* glassy La–Si–Mg–O (17.8 at.% La, 13.9 at.% Si, 6.9 at.% Mg and 61.4 at.% O): ML-r²SCAN (remark: a learned potential made the glass) ΔE_f -3.35 eV per atom
* amorphous Al75Mg21Ta4 oxide: ML-r²SCAN (remark: a learned potential made the glass) ΔE_f -3.07 eV per atom